At the ML-r²SCAN level, GeNb9O9Cl20F [P1] shows a magnetic moment per atom of 0.001 μ_B/atom.

At the ML-r²SCAN level, TiVSn2Ru6Au6 [P4/mmm] shows a lowest-energy plasmon of 15.9 eV.

According to ML-r2SCAN with HSE06 band edges, interstitial O in Ba3Tb6Sc2Si2O19 [C2/c] (in the growth that favours it most) (remark: further charges may be stable) has a formation energy at the VBM for charge state 0 of 2.06 eV.

At the ML-r2SCAN+rVV10 shifted to the HSE06 gap level, W3Ir3GaSe12O2 [Pm] shows a long-wavelength limit of the optical refractive index n_∞ of 3.15.

At the ML-r²SCAN level, Zn2Cu3Ga [P-1] shows a min. plasma freq. of 6.99 eV.

At the ML-r²SCAN level, Ru2LaB2 [Fddd] shows a resistivity scaling figure of merit ρλ for the best axis of 18.9 ×10⁻¹⁶ Ω m².

At the ML-r²SCAN level, Al2FeGe [P21/c] shows an E(lowest non-FM order) − E(FM) of -16 meV per magnetic atom.

According to ML-r2SCAN+rVV10 and r2SCAN, KH [Fm-3m] has a hole polaron coupling constant (Froehlich alpha) of 4.1.